Machine-learning estimates for real and hypothetical materials (not first-principles results).

We ran ML-r2SCAN with hybrid band edges on the a-Ta0.9Hf0.1O2.45–single-layer MoSe2 interface (remark: a learned potential made the glass; this method failed a lab check) and found that its electron barrier is 0.7 eV.
We ran ML-r2SCAN with hybrid band edges on amorphous Hf0.7Sn0.3O2 on Si3Ge (remark: a learned potential made the glass; this method failed a lab check) and found that its electron barrier is 0.8 eV.
When the a-Ta0.9La0.1O2.4–Si3Ge interface is calculated with ML-r2SCAN with hybrid band edges (remark: a learned potential made the glass; this method failed a lab check), the electron barrier is 0.9 eV.
When the a-LaO0.91N0.39–Ga2AsP interface is calculated with ML-r2SCAN with hybrid band edges (remark: a learned potential made the glass; this method failed a lab check), the electron barrier is 0.5 eV.
When the a-Si0.9Ca0.1O1.9–single-layer MoTe2 interface is calculated with ML-r2SCAN with hybrid band edges (remark: a learned potential made the glass; this method failed a lab check), the electron barrier is 2.2 eV.
We ran ML-r2SCAN with hybrid band edges on amorphous Ga0.9Hf0.1O1.13N0.28 on 4H-SiC (remark: a learned potential made the glass; this method failed a lab check) and found that its electron barrier is -0.9 eV.
We ran ML-r2SCAN with hybrid band edges on the a-Sb0.7Ca0.3O2.05–single-layer WS2 interface (remark: a learned potential made the glass; this method failed a lab check) and found that its electron barrier is -0.4 eV.
We ran ML-r2SCAN with hybrid band edges on the a-Si0.8Ga0.2O1.9–Si interface (remark: a learned potential made the glass; this method failed a lab check) and found that its electron barrier is 2.1 eV.
We ran ML-r2SCAN with hybrid band edges on the a-Sm2O3–Ga2AsSb interface (remark: a learned potential made the glass; this method failed a lab check; 4f levels left out) and found that its electron barrier is 2.1 eV.
We ran ML-r2SCAN with hybrid band edges on the a-Si0.7Al0.3O0.74N0.74–Si interface (remark: a learned potential made the glass; this method failed a lab check) and found that its electron barrier is 1.9 eV.
When the a-Sc0.8Sm0.2O1.09N0.27–GaN interface is calculated with ML-r2SCAN with hybrid band edges (remark: a learned potential made the glass; this method failed a lab check; 4f levels left out), the electron barrier is 1.3 eV.
When the a-Ta0.6Sc0.4O2.1–SiGe interface is calculated with ML-r2SCAN with hybrid band edges (remark: a learned potential made the glass; this method failed a lab check), the electron barrier is 1.4 eV.
When the a-Dy0.8Nd0.2O1.29N0.14–InP interface is calculated with ML-r2SCAN with hybrid band edges (remark: a learned potential made the glass; this method failed a lab check; 4f levels left out), the electron barrier is 2.1 eV.
We ran ML-r2SCAN with hybrid band edges on the a-Ho0.7Si0.3O1.41N0.16–single-layer MoS2 interface (remark: a learned potential made the glass; this method failed a lab check; 4f levels left out) and found that its electron barrier is 3.1 eV.
We ran ML-r2SCAN with hybrid band edges on the a-Ta2O5–single-layer WS2 interface (remark: a learned potential made the glass; this method failed a lab check) and found that its electron barrier is 0.6 eV.
When the a-La0.5Si0.5O1.5N0.17–single-layer MoTe2 interface is calculated with ML-r2SCAN with hybrid band edges (remark: a learned potential made the glass; this method failed a lab check), the electron barrier is 2.6 eV.
When amorphous Nb0.7In0.3O2.2 on 4H-SiC is calculated with ML-r2SCAN with hybrid band edges (remark: a learned potential made the glass; this method failed a lab check), the electron barrier is -0.3 eV.
When the a-Si0.9Y0.1O1.95–GaAs interface is calculated with ML-r2SCAN with hybrid band edges (remark: a learned potential made the glass; this method failed a lab check), the electron barrier is 3.7 eV.
When the a-Al0.7Mg0.3O0.82N0.35–single-layer WSe2 interface is calculated with ML-r2SCAN with hybrid band edges (remark: a learned potential made the glass; this method failed a lab check), the electron barrier is 1.7 eV.
We ran ML-r2SCAN with hybrid band edges on amorphous La0.8Al0.2O1.5 on GaN (remark: a learned potential made the glass; this method failed a lab check) and found that its electron barrier is 1.9 eV.
We ran ML-r2SCAN with hybrid band edges on amorphous Sr0.8In0.2O1.1 on GaN (remark: a learned potential made the glass; this method failed a lab check) and found that its electron barrier is 0.5 eV.
We ran ML-r2SCAN with hybrid band edges on the a-Ti0.6Hf0.4O1.71N0.19–4H-SiC interface (remark: a learned potential made the glass; this method failed a lab check) and found that its electron barrier is -0.4 eV.
When the a-LaO1.09P0.27–4H-SiC interface is calculated with ML-r2SCAN with hybrid band edges (remark: a learned potential made the glass; this method failed a lab check), the electron barrier is 0.0 eV.
We ran ML-r2SCAN with hybrid band edges on the a-Tm0.5Ta0.5O1.71P0.19–4H-SiC interface (remark: a learned potential made the glass; this method failed a lab check; 4f levels left out) and found that its electron barrier is 0.4 eV.
We ran ML-r2SCAN with hybrid band edges on the a-Si0.6Zr0.4O2–4H-SiC interface (remark: a learned potential made the glass; this method failed a lab check) and found that its electron barrier is 1.7 eV.
When the a-Ti0.7P0.3O1.85–GaN interface is calculated with ML-r2SCAN with hybrid band edges (remark: a learned potential made the glass; this method failed a lab check), the electron barrier is 1.2 eV.
When the a-Dy0.5Lu0.5O1.09N0.27–Si interface is calculated with ML-r2SCAN with hybrid band edges (remark: a learned potential made the glass; this method failed a lab check; 4f levels left out), the electron barrier is 1.3 eV.
We ran ML-r2SCAN with hybrid band edges on amorphous Ti0.7Ta0.3O2.15 on monolayer MoS2 (remark: a learned potential made the glass; this method failed a lab check) and found that its electron barrier is 0.6 eV.
We ran ML-r2SCAN with hybrid band edges on the a-Sn0.8Sr0.2O1.8–Si interface (remark: a learned potential made the glass; this method failed a lab check) and found that its electron barrier is -1.0 eV.
We ran ML-r2SCAN with hybrid band edges on the a-La0.9Zn0.1O1.45–InGaSb2 interface (remark: a learned potential made the glass; this method failed a lab check) and found that its electron barrier is 2.8 eV.
When the a-Ta0.7Al0.3O2.2–Si interface is calculated with ML-r2SCAN with hybrid band edges (remark: a learned potential made the glass; this method failed a lab check), the electron barrier is 0.8 eV.
When amorphous Sc0.7Tm0.3O1.5 on GaN is calculated with ML-r2SCAN with hybrid band edges (remark: a learned potential made the glass; this method failed a lab check; 4f levels left out), the electron barrier is 1.6 eV.